| crystal | theory | remark | volumetric mass density [g/cc] |
|---|---|---|---|
| amorphous Sc65Y28Si7 oxynitride with 50% N | ML-r2SCAN+rVV10 | a learned potential made the glass | 4.21 |
| a-Hf-Si-Ta-O-N (cation ratio Hf:Si:Ta = 82:13:5, N/(N+O) = 0.21) | ML-r2SCAN+rVV10 | a learned potential made the glass | 8.84 |